Estimates from a network trained on simulations

amorphous La37Y30Si27Ba6 oxide was studied in ML-r2SCAN with HSE06's shift (remark: a learned potential made the glass; this method failed a lab check), where its estimated optical band gap Eg from the Tauc plot equals 5.67 eV.
amorphous Hf-Ti-Ta-O (cation ratio Hf:Ti:Ta = 78:13:9) was studied in ML-r2SCAN+rVV10 (remark: a learned potential made the glass), where its elastic modulus equals 143 GPa.
Within ML-r2SCAN with HSE06's shift, amorphous zinc germanium indium oxide (Zn₀.₄₇Ge₀.₂₈In₀.₂₅O₁.₄₀₅) (remark: a learned potential made the glass; this method failed a lab check) is found to have an estimated optical band gap Eg from the Tauc plot of 2.62 eV.
Within ML-r2SCAN+rVV10, TiO₂(101) (P4₂/mnm) covered by cubic NaCl(100) (remark: this method failed a lab check) is found to have a separation work of 0.50 J/m^2.
Within ML-r²SCAN, Pd₃CrGe₂ [No. 36] is found to have an intraband plasma frequency of 2.45 eV.
Within ML-HSE, a V_O center in AlRhZrO₅ [No. 1] (remark: further charges may be stable) is found to have an ε(+/0) − Ev of 1.27 eV.
Within ML-r²SCAN, ScRuCu₂(101) surface [No. 123] is found to have a r²SCAN ΔE_ads(F) of -2.08 eV.
Within ML-r2SCAN+rVV10, tetragonal SnO₂(101) covered by tetragonal Mo₃B₂(100) (remark: this method failed a lab check) is found to have a separation work of 3.55 J/m^2.
the crystalline IrW/a-Al₂O₃ interface, with 4.5 O/nm² at the interface was studied in ML-r²SCAN (remark: a learned potential made the glass), where its unrelaxed W_sep equals 2.14 J/m^2.
Within ML-r²SCAN, La₂Ni₄CuSi₃ [No. 115] is found to have a shear modulus of elasticity of 41.2 GPa.
Within ML-r2SCAN+rVV10, Na₂Sb₄Se₇(001) surface [No. 14] is found to have a surface energy γ of 0.26 J/m^2.
Within ML-r²SCAN, Sr₂LaTi₃O₉ [No. 165] is found to have a formation energy per atom of -3.49 eV atom⁻¹.
Within an ML model of a dielectric-dependent hybrid with spin–orbit coupling, a β-AlGaO₃/β-In₀.₅Al₁.₅O₃ heterostructure, coherently strained to (010)-oriented β-Al₀.₂₅In₀.₂₅Ga₁.₅O₃ (remark: this method failed a lab check) is found to have a ΔEv (β-AlGaO₃ relative to β-Al₁.₅In₀.₅O₃) of 0.26 eV.
Within ML-r²SCAN, LiHf2TiAl5O14 [P4122] (at 300 K) is found to have an isotopically pure lattice thermal conductivity of 7.0 W/m·K.
the Td-WTe₂/monolayer ZrSe₂ junction was studied in ML-r2SCAN+rVV10 with HSE06 band edges (remark: this method failed a lab check), where its electron Schottky barrier equals 0.22 eV.
Within ML-r2SCAN+rVV10, amorphous Ta-Mg-O (cation ratio Ta:Mg = 91:9) (remark: a learned potential made the glass) is found to have a density ρ of 7.36 g cm⁻³.
A V_Cu center in AuCu₃O₂ [No. 166] (growth conditions giving the lowest defect formation energy) was studied in ML-r2SCAN with HSE06 band edges (remark: further charges may be stable), where its defect formation energy with EF halfway between the VBM and CBM equals 0.87 eV.
Within ML-HSE06 with spin–orbit coupling, In0.25Ga0.75As/GaSb0.375P0.625 on GaP(001) (remark: this method failed a lab check) is found to have a ΔEc (GaSb₀.₃₇₅P₀.₆₂₅ relative to In₀.₂₅Ga₀.₇₅As) of 0.16 eV.
Within ML-r²SCAN, Y₂Au₄InGa₃ [No. 115] is found to have a bulk modulus B of 105 GPa.
orthorhombic ThSe₂(001) covered by hexagonal Tc(0001), coincidence cell 2 was studied in ML-r2SCAN+rVV10 (remark: this method failed a lab check), where its separation work equals 1.91 J/m^2.
Mg₂In₃BiF₁₆ [No. 12] was studied in ML-r²SCAN, where its estimated VBM–CBM gap equals 4.73 eV.
Within ML-r²SCAN, Ge₃(AsO₄)₂(11-1) surface [No. 2] (from the bulk band edges) is found to have an IP of 6.23 eV.
Within ML-r2SCAN+rVV10, Ti₂Cr₂Bi₃Se₄ [No. 58] is found to have an estimated VBM–CBM gap of 0.00 eV.
Within ML-r²SCAN, BaRa₂GeCBr₂N₄ [No. 12] is found to have an effective mass of holes of 2.83 mₑ.
Within ML-r²SCAN, K₂Cs₂Zn₃S₅ [No. 82] is found to have a shear modulus of elasticity of 13.8 GPa.
HfSnF6 [C2/m] was studied in ML-r²SCAN, where its effective mass of holes equals 1.28 mₑ.
V₃Cr₂Ni₅Sb₇ [No. 47] was studied in ML-r²SCAN, where its shear modulus of elasticity equals 50 GPa.
hexagonal Zr₃Al₃C₅(0001) covered by trigonal La₂O₃(0001) was studied in ML-r2SCAN+rVV10 (remark: this method failed a lab check), where its separation work equals 1.77 J/m^2.
Zn₂PdIrO₆ [No. 12] was studied in ML-r2SCAN and HSE06, where its total (electronic + ionic) dielectric constant equals 16.1.
Within ML-r2SCAN+rVV10, Rh(111) on Y2O3(110) (bixbyite structure) (remark: this method failed a lab check) is found to have an ideal work of separation (W_sep) of 1.56 J/m^2.
Within ML-HSE06 with spin–orbit coupling, a Ga₀.₆₈₇₅In₀.₃₁₂₅P/MgS heterostructure, coherently strained to (001)-oriented GaAs (remark: this method failed a lab check) is found to have a ΔEv (In₀.₃₁₂₅Ga₀.₆₈₇₅P relative to MgS) of 2.14 eV.
Within ML-r²SCAN, MgAl₄Zn₃Pt₂ [No. 146] is found to have a bulk modulus B of 115 GPa.